Surrogate-model predictions for materials that may not exist:

Calculations on Sn2 Zn5 (101) [Pnma, #62] with ML-r²SCAN yield a surface energy of 0.54 J/m2.
With ML-r2SCAN+rVV10 with HSE06 band edges, we obtain for N substituting for Se (N_Se) in ordered ZnTe0.5Se0.5 [R3m, #160] (in the growth that favours it most) (remark: further charges may be stable) a formation energy with Fermi level in mid gap of 1.55 eV.
Calculations on amorphous C75Si16H9 at 2.616 g/cm³ with ML-r2SCAN+rVV10 (remark: a learned potential made the glass) yield a formation energy of 0.48 eV/atom.
With ML-r²SCAN, we obtain for F1 Nb1 O4 Zr1 [P3m1, #156] a static permittivity of 22.8.
Calculations on the Ga–Ge antisite pair in lanthanum gallium germanate [P321, #150] (charge: 0) with ML-r²SCAN yield an energy to exchange two nearby atoms of 0.63 eV.
Calculations on P63/mmc Co(10-10) on Pm-3m TlBr(110) with ML-r2SCAN+rVV10 with HSE06 band edges (remark: this method failed a lab check) yield an electron barrier of 0.07 eV.
With ML-r²SCAN, we obtain for ZnGe14Al17 [C222] an estimated band gap of 0.00 eV.
Calculations on Sb2 Sr1 (100) [P2_1/c, #14] with ML-r²SCAN yield an adsorption energy of O by r2SCAN of -0.34 eV.
With ML-r2SCAN+rVV10, we obtain for Cl6 Cs2 Na1 Tb1 [R3c, #161] a mean electron mass of 2.9 m_e.
Calculations on Li diffusing interstitially in ordered LiTa0.125Nb0.875O3 [R3, #146] (ion charge: 1, path: the easiest) with ML-HSE06 on a learned potential's paths yield a migration barrier of 0.82 eV.
With ML-r²SCAN, we obtain for amorphous SiO2/HfO2 with an oxide layer of 50% Ga and 50% Tc (remark: a learned potential made the glass; this method failed a lab check; the HfO2 is largely crystalline) a threshold shift of -0.064 V.
With ML-r²SCAN, we obtain for Cs1 Mo2 O8 Rh1 [P-3m1, #164] a mean linear thermal expansion at 300 K of 9.5 ppm/K.
With ML-r²SCAN, we obtain for SnSb4(NH3)6S7 [P-1] an electronic permittivity by r2SCAN of 5.10.
Calculations on Au3Cu/AlGaSb2 (110) with ML-r²SCAN yield an interface energy of 0.27 J/m².
Calculations on iron monostannide/4H-SiC (000-1) with ML-r2SCAN with HSE06 band edges (remark: this method failed a lab check) yield an electron barrier of 1.65 eV.
Calculations on Ba2 Cu1 Mo1 O6 (110) [Fm-3m, #225] with ML-r²SCAN yield an ionization energy of 5.51 eV.
With ML-r²SCAN, we obtain for In2 Mg7 Pd3 Zn1 [P4_2/mcm, #132] an estimated band gap of 0.00 eV.
Calculations on a Fe interstitial (Fe_i) in Al4 Ge1 O8 [C2/m, #12] with an ML model of the study of a defect (r2SCAN, against HSE06's band edges) (remark: further charges may be stable) yield a defect's formation energy in mid-gap, under the growth that favours it of 2.15 eV.
With ML-HSE06 + spin-orbit coupling, we obtain for an In0.3125Ga0.6875As0.125Sb0.875/Hg0.125Mg0.875S0.9375Te0.0625 heterostructure, strained to GaSb (001) (remark: this method failed a lab check) an electron barrier from the first layer into the second of 0.19 eV.
With ML-r²SCAN, we obtain for Sc3RuC4/cadmium sulfide (10-10) an interface energy of -1.13 J/m².
With ML-r2SCAN+rVV10 with HSE06 band edges, we obtain for a film of copper (001) on lanthanum oxide (0001) an electron barrier of 2.04 eV.
With ML-r²SCAN, we obtain for RhGa on β-Ga2O3(100) an interface energy of 1.49 J/m².
Calculations on NbTi6P6 [P6/mmm] with ML-r²SCAN yield a shear modulus of 102 GPa.
With ML-r2SCAN+rVV10 with HSE06 band edges, we obtain for a Se-site vacancy (V_Se) in K2 Mn1 Se6 Zr2 [C2/m, #12] (in the growth that favours it most) (remark: further charges may be stable) a formation energy with Fermi level in mid gap of 1.38 eV.
With ML-r2SCAN+rVV10 with HSE06 band edges, we obtain for an ε-Cu15Si4 (110) contact on rock-salt lithium fluoride (100), fit 2 (remark: this method failed a lab check) an electron barrier of 5.25 eV.
With ML-r²SCAN, we obtain for ScPd on AlN(0001) an interface energy of 1.52 J/m².
Calculations on Ga2 Ir1 Sc3 [P4/mmm, #123] with ML-r²SCAN yield a bulk modulus of 107 GPa.
With ML-r2SCAN+U, we obtain for Na3 Ni2 O6 Ru1 [C2/m, #12] an estimated band gap of 1.04 eV.
Calculations on Mg12 Ni10 Rh9 Zn3 (010) [Pma2, #28] with ML-r²SCAN yield a work function of 4.09 eV.
With an ML model of a learned potential, we obtain for a-Si0.85Sc0.15O1.261N0.443 a density of 2.65 g/cm³.
Calculations on As1 P3 Ru1 [P1, #1] with ML-r²SCAN yield a mean electron mass of 0.61 m_e.
With ML-r²SCAN, we obtain for a-Si77B12Ti11 (remark: a learned potential made the glass) a formation energy of 0.17 eV/atom.